P-6m2 ZrTe(10-11) deposited on F-43m GaAs(110) by ML-r2SCAN+rVV10 (remark: this method failed a lab check) => work of separation 1.69 J/m²
P63/mmc V2AlC(0001) deposited on Pnma Ru4Si3(001) by ML-r2SCAN+rVV10 (remark: this method failed a lab check) => work of separation 5.13 J/m²
P-3m1 SrMg2Sb2(10-11) deposited on P42/mnm MnF2(100) by ML-r2SCAN+rVV10 (remark: this method failed a lab check) => work of separation 0.67 J/m²
P63/mmc Zr(0001) deposited on R-3m AgInO2(01-12) by ML-r2SCAN+rVV10 (remark: this method failed a lab check) => work of separation 4.42 J/m²